Source of all values: a machine-learned model estimating the named method's output, not calculations or measurements. Some random noise has been added.

For the complex binding energy for neutral defects (energy released on pairing) for the Ru–C complex (Ru_Si–C_i) in zinc-blende SiGe (modeled as an ordered alloy), the ML-HSE06 value is about 1.6 eV.
Our ML-HSE06 estimate of the E_b (neutral pair from neutral constituents, positive means attraction) for Li on Ge's site next to interstitial Li in diamond-cubic Ge (Fd-3m) is about 1.57 eV.
[ML-HSE06] The binding energy of the added interstitial for an interstitial gold atom attached to a complex of one vacancy and two Se on adjoining lattice sites in diamond-cubic Ge (Fd-3m) (remark: all defects neutral) is 3.5 eV.
For the Br-Nb pair (Br_Ge–Nbᵢ) in zinc-blende GeSi (compositionally ordered alloy), the pair binding energy for neutral defects (isolated defects minus complex) at the ML-HSE06 level of theory is 1.91 eV.
The trap binding energy (last interstitial only, all species neutral, positive if trapped) obtained with ML-HSE06 for silicon-I containing an extra sodium atom between lattice sites attached to a vacancy whose nearest neighbours include one B is 3.0 eV.
